Compound	Space group	System	Functional	Remark	(-1/0) acceptor level above the valence band [eV]
CuNaGeSe4	I-4	Ge on Na's site	ML-r2SCAN+rVV10 with HSE06 band edges	further charges may be stable	1.04
Ge2SeS	No. 26	N_Se	ML-r2SCAN+rVV10 with HSE06 band edges	further charges may be stable	0.21
SrY2S4	No. 63	N_S	ML-HSE06 hybrid DFT	further charges may be stable	0.53
CaHfAl2GeO8	P-1	Al on Ge's site	ML-DD-RSH-CAM	further charges may be stable	2.68
Ba3TiO5	No. 4	V_O	ML-r2SCAN with HSE06 band edges	further charges may be stable	4.49
Al4SiGe3S14	No. 31	Li_Ge	ML-r2SCAN+rVV10 with HSE06 band edges	further charges may be stable	1.38
ZrNBr	R-3m	Au on Br's site	ML-r2SCAN+rVV10 with HSE06 band edges	further charges may be stable	1.53
Mo2SeS3	No. 156	Ag_Mo	ML-r2SCAN+rVV10 with HSE06 band edges	further charges may be stable	0.54
ZnIn2O4	Fd-3m	P on O's site	ML-HSE06 hybrid DFT	further charges may be stable	2.49
YFe3RhAs12	No. 13	V_As	ML-r2SCAN with HSE06 band edges	further charges may be stable	0.37
magnesium silicon arsenide (MgSiAs2)	No. 26	C_As	ML-r2SCAN+rVV10 with HSE06 band edges	further charges may be stable	0.08
Mg3ZnS4	No. 156	Zn_S	ML-HSE06 hybrid DFT	further charges may be stable	3.60
SnGeS2	No. 160	S_i	ML-r2SCAN+rVV10 with HSE06 band edges	further charges may be stable	0.28
kesterite-type copper magnesium tin selenide	-	Ga_Sn	ML-r2SCAN with HSE06 band edges	further charges may be stable	0.03
ScTaO4	Pnc2	Ti on Ta's site	ML-r2SCAN with HSE06 band edges	further charges may be stable	1.05
NaGaTe2	No. 122	Te_Ga	ML-HSE06 hybrid DFT	further charges may be stable	1.05
YBO2Se	Cmc2_1	Mn dopant on an Y site	ML-DD-RSH-CAM	further charges may be stable	0.83
TaRuSb	No. 216	C_Sb	ML-r2SCAN with HSE06 band edges	further charges may be stable	0.53
CuInO2	R-3m	Cu vacancy	ML-r2SCAN with HSE06 band edges	further charges may be stable	0.11
Ga3AlP4	No. 215	Mg_Al	ML-HSE06 hybrid DFT	further charges may be stable	0.06
SrSO4	Cmcm	interstitial O	ML-DD-RSH-CAM	further charges may be stable	5.59
Ag6Mo3O8(TeO3)4	C2/c	Te vacancy	ML-HSE06 hybrid DFT	further charges may be stable	0.81
Zn2GeSiN4	No. 31	C_N	ML-HSE06 hybrid DFT	further charges may be stable	1.50
Na4ThPa3As8	No. 166	As_i	ML-HSE06 hybrid DFT	further charges may be stable	0.85
Rb21Ba2Ga14AgP22	No. 11	Ge_P	ML-HSE06 hybrid DFT	further charges may be stable	0.48
Cd2GeSnAs4	No. 82	Mg_Ge	ML-r2SCAN+rVV10 with HSE06 band edges	further charges may be stable	0.02
MgCdTe2	No. 160	Ti_Mg	ML-HSE06 hybrid DFT	further charges may be stable	2.41
ZnGa2TeS3	No. 1	S_Zn	ML-HSE06 hybrid DFT	further charges may be stable	1.61
HZO (HfZrO4)	No. 65	V_Zr	ML-r2SCAN with HSE06 band edges	further charges may be stable	1.14
Mg4Te3Se	No. 160	H_i	ML-HSE06 hybrid DFT	further charges may be stable	1.34
In3PO4	No. 173	V_In	ML-HSE06 hybrid DFT	further charges may be stable	0.06
aluminum carbide (Al4C3)	No. 166	Be_Al	ML-DD-RSH-CAM	further charges may be stable	0.11